Estimated by a model fitted to DFT

surrogate r2SCAN+rVV10 run on rock-salt LiF(100) covered by tetragonal SmSF(001) finished: interfacial work of separation = 0.36 J/m2
surrogate r2SCAN+rVV10 run on P4/mmm TiAlN2(001) [rock salt (100)] on P4/mmm CoPt(001) finished: interfacial work of separation = 3.13 J/m2
surrogate r2SCAN+rVV10 run on Cu(001)/C49-structured HfSi2(101) stack (remark: this method has passed no lab check, and failed one on pairs that react) finished: interfacial work of separation = 2.96 J/m2
surrogate r2SCAN+rVV10 run on P4/nmm Ta2Se(001) on Pbcm PbO(100) (remark: this method failed a lab check: work of separation) finished: interfacial work of separation = 0.34 J/m2
surrogate r2SCAN+rVV10 run on P63/mmc Os(10-10) on I-42m V3S(110) finished: interfacial work of separation = 5.15 J/m2
surrogate r2SCAN+rVV10 run on tetragonal Sr3Ti2O7(001) covered by tetragonal CuInSe2(110) finished: interfacial work of separation = 0.62 J/m2
surrogate r2SCAN+rVV10 run on cubic LaB6(111) covered by rhombohedral LiPb(10-11) finished: interfacial work of separation = 1.23 J/m2
surrogate r2SCAN+rVV10 run on rhombohedral SnSb2Te4(0001) covered by tetragonal Ni3P(101) (remark: this method failed a lab check: work of separation) finished: interfacial work of separation = 1.13 J/m2
surrogate r2SCAN+rVV10 run on Pnma MoGe2(001) on Pm-3m VTc(110) finished: interfacial work of separation = 4.12 J/m2
surrogate r2SCAN+rVV10 run on Pnma NiGe(001) on R-3 BaSnF6(11-20) (remark: this method failed a lab check: work of separation) finished: interfacial work of separation = 0.38 J/m2
surrogate r2SCAN+rVV10 run on CsCl-type TmTl(110) covered by tetragonal Sr2Nb5O9(001) finished: interfacial work of separation = 1.99 J/m2
surrogate r2SCAN+rVV10 run on tetragonal Sm2O2Te(101) covered by fcc Pt(110) (remark: this method failed a lab check: work of separation) finished: interfacial work of separation = 2.02 J/m2
surrogate r2SCAN+rVV10 run on bcc Na(110) covered by rhombohedral Ti8C5(01-12) finished: interfacial work of separation = 0.92 J/m2
surrogate r2SCAN+rVV10 run on tetragonal AgAlSe2(103) covered by cubic BaNbO3(110) (remark: this method failed a lab check: work of separation) finished: interfacial work of separation = 1.29 J/m2
surrogate r2SCAN+rVV10 run on Rh(001) on K-ended KMgF3(001) (cubic perovskite structure) (remark: this method failed a lab check: a work of adhesion's change between two substrates) finished: interfacial work of separation = 0.41 J/m2
surrogate r2SCAN+rVV10 run on Pmmn Ag3Sn(001) on Pm-3m NbIr3(100) finished: interfacial work of separation = 3.42 J/m2
surrogate r2SCAN+rVV10 run on CrB-type NiB(010) covered by orthorhombic PdGe(011) finished: interfacial work of separation = 2.01 J/m2
surrogate r2SCAN+rVV10 run on tetragonal YSi2(103) covered by cubic Co2MnSi(211) finished: interfacial work of separation = 3.04 J/m2
surrogate r2SCAN+rVV10 run on NiAl(110) on LaPO4(010) (monazite structure) (remark: this method failed a lab check: a work of adhesion's change between two substrates) finished: interfacial work of separation = 0.51 J/m2
surrogate r2SCAN+rVV10 run on tetragonal BaS3(001) covered by tetragonal Zr3GeO8(001) finished: interfacial work of separation = 0.56 J/m2
surrogate r2SCAN+rVV10 run on cubic Si(111) covered by orthorhombic Sr2PdO3(101) finished: interfacial work of separation = 0.97 J/m2
surrogate r2SCAN+rVV10 run on tetragonal Bi2O2Se(103) covered by rhombohedral CaCO3(0001) finished: interfacial work of separation = 0.63 J/m2
surrogate r2SCAN+rVV10 run on Fm-3m Ir(110) on P63/mmc NbSe2(0001) finished: interfacial work of separation = 2.1 J/m2
surrogate r2SCAN+rVV10 run on Cmcm ZrSi(010) on P6/mmm ThIr5(10-10) finished: interfacial work of separation = 4.17 J/m2
surrogate r2SCAN+rVV10 run on rutile IrO2(100) covered by orthorhombic RuB2(110) finished: interfacial work of separation = 3.51 J/m2
surrogate r2SCAN+rVV10 run on tetragonal Pt3Ge(112) covered by FeB-type ZrGe(110) finished: interfacial work of separation = 3.75 J/m2
surrogate r2SCAN+rVV10 run on I-42d MgGeAs2(001) on Fm-3m CsF(100) finished: interfacial work of separation = 0.29 J/m2
surrogate r2SCAN+rVV10 run on CaCu5-type ThIr5(11-21) covered by cubic YIr2(111) finished: interfacial work of separation = 4.3 J/m2
surrogate r2SCAN+rVV10 run on I4/mcm CsN3(100) on Pmc21 AlGaN2(110) [wurtzite (10-10)] finished: interfacial work of separation = 0.89 J/m2
surrogate r2SCAN+rVV10 run on cubic SrZrO3(100) covered by rhombohedral PdCoO2(01-12) (remark: this method failed a lab check: work of separation) finished: interfacial work of separation = 1.75 J/m2
surrogate r2SCAN+rVV10 run on cubic NiAl(110) covered by hexagonal Ru(0001) finished: interfacial work of separation = 4.59 J/m2
surrogate r2SCAN+rVV10 run on hexagonal WS2(0001) covered by orthorhombic SrRuO3(100) (remark: this method failed a lab check: work of separation) finished: interfacial work of separation = 0.8 J/m2